Surrogate-model predictions for known or invented materials:

trigonal ZnF$_2$ in P$\bar{3}$m1, no. 164, (0001) surface plane by ML-r²SCAN+D4 -> ionization potential 9.37 eV
SiHg8Cd7O16 in C2/m, (120) surface by ML-DFT-r2SCAN -> ionization potential 4.95 eV